Compound & Symmetry & Theory & Result \\
\hline
Y3Ir2Sn4 & C2/m & ML-DFT-r2SCAN & Debye temperature 246 K \\
Na3LiO2 & Ibam & ML-DFT-r2SCAN & strongest infrared line 368 cm-1 \\
C2H2Cl2Pt2N3 & P2_1/c & ML-r2SCAN+rVV10 shifted to the HSE06 gap & estimated onset above band gap 0.087 eV \\
Rh3Pd5Cu4Zr3Li2 & C2 & ML-DFT-r2SCAN & cohesive energy 4.81 eV/atom \\
SrTe2O5 & Fmmm & ML-DFT-r2SCAN & density 5.02 g/cm³ \\
Cu4Ba2GeSb3 & P-4m2 & ML-DFT-r2SCAN & spin polarisation of current 5 % \\
Ca3Sr10Ba5O18 & P-1 & ML-DFT-HSE06 & refractive index 1.86 \\
NbInS2 & P-6m2 & ML-DFT-r2SCAN & hydrostatic bulk modulus 53 GPa \\
InAu14Cr & Amm2 & ML-DFT-r2SCAN & spin polarisation of current 3 % \\
Cu3Ga2Zn3 & P4/mbm & ML-DFT-r2SCAN & lead of parallel spins over the best other order 1 meV per magnetic atom \\
InNi3Sc2 & P6_3/mmc & ML-DFT-r2SCAN & elastic constant (C13) 81 GPa \\
Ca3VN3(100) with a ferroelectric orthorhombic ZrO2(100) overlayer & - & ML-r2SCAN+rVV10 with HSE06 band edges & conduction offset (film less substrate) -0.30 eV \\